Neural-network predictions for possibly hypothetical materials (not calculations).

Calculations on Ca3YGa4Cu5Pd7 in No. 35 with ML-DFT (r2SCAN) yield an E_f of -0.59 eV atom⁻¹. With ML-PBE0, we obtain for HfSnO4 in No. 88 a static k value of 31.0. Calculations on a (0 1 1)-oriented lithium stannate surface in No. 15 with ML-r2SCAN+rVV10 yield an E_surf of 1.20 J/m2. Calculations on LaHf on amorphous HfO2 with ML-DFT (r2SCAN) (remark: a learned potential made the glass) yield an unrelaxed work of separation of 3.02 J/m2. With ML-hybrid DFT (HSE06), we obtain for Na2Be4Al2CuNiO10 in No. 2 an estimated band-gap energy of 3.53 eV. Calculations on amorphous Si34.2O60.5N5.3 with ML-DFT (r2SCAN) (remark: a learned potential made the glass) yield a dielectric constant κ (static) of 4.13. Calculations on a (0 1 1)-oriented Zr3PC surface in No. 63 with ML-DFT (r2SCAN) yield an E_surf of 2.02 J/m2. Calculations on TiNbSnB in No. 187 with ML-DFT (r2SCAN) yield an estimated band-gap energy of 0.00 eV. With ML-r2SCAN+rVV10 with HSE06 band edges, we obtain for Ia-3 Lu2O3(110) with a Fm-3m Ca(100) overlayer (remark: this method failed a lab check) an n-type SBH of 0.85 eV. With ML-DFT (r2SCAN), we obtain for a (1 1 0)-oriented zirconium silicate surface in No. 88 (from the bulk band edges) an ionisation energy of 8.03 eV. With ML-DD-RSH-CAM, we obtain for Y on Cd's site in AgCdInSe3 in Cm (remark: further charges may be stable) a trap level Et − Ev (+1/0) of 1.05 eV. Calculations on Cu2BeO2 in No. 142 with ML-r2SCAN and PBEsol+U yield an electronic dielectric constant of 6.23.